Machine-learning estimates, not calculations

ML-estimated r2SCAN+rVV10 predicts that a cubic AlAs(100)/orthorhombic Sr2Ge(001) stack has an ideal work of separation (W_sep) of 1.5 J/m2.
ML-estimated r2SCAN+rVV10 gives a cubic SrMg(111)/hexagonal MoSe2(0001) stack (remark: this method failed a lab check: work of separation) an ideal work of separation (W_sep) of 0.9 J/m2.
ML-estimated r2SCAN+rVV10 predicts that a tetragonal WB(001)/cubic BaNbO3(110) stack has an ideal work of separation (W_sep) of 1.6 J/m2.
ML-estimated r2SCAN+rVV10 predicts that a tetragonal Ta2B(001)/orthorhombic PdS2(001) stack (remark: this method failed a lab check: work of separation) has an ideal work of separation (W_sep) of 2.8 J/m2.
ML-estimated r2SCAN+rVV10 gives Fm-3m InTe(111) on I41md TaP(103) an ideal work of separation (W_sep) of 1.2 J/m2.
ML-estimated r2SCAN+rVV10 gives a cubic BaNbO3(110)/cubic LuPd(100) stack an ideal work of separation (W_sep) of 2.6 J/m2.
ML-estimated r2SCAN+rVV10 gives a cubic BaZrO3(110)/cubic AgI(110) stack an ideal work of separation (W_sep) of 0.6 J/m2.
ML-estimated r2SCAN+rVV10 gives a rhombohedral Pt2Te3(0001)/orthorhombic NiGe(011) stack an ideal work of separation (W_sep) of 0.8 J/m2.
ML-estimated r2SCAN+rVV10 gives a monoclinic TaAs2(20-1)/tetragonal TaNi2(001) stack an ideal work of separation (W_sep) of 3.2 J/m2.
ML-estimated r2SCAN+rVV10 predicts that Pm-3m VIr3(111) on P-6m2 MoP(0001) has an ideal work of separation (W_sep) of 5.7 J/m2.
ML-estimated r2SCAN+rVV10 predicts that a tetragonal Mo2B(001)/tetragonal LaSF(001) stack (remark: this method failed a lab check: work of separation) has an ideal work of separation (W_sep) of 2.6 J/m2.
ML-estimated r2SCAN+rVV10 gives a cubic Fe3O4(100)/orthorhombic ZrSi2(010) stack an ideal work of separation (W_sep) of 2.5 J/m2.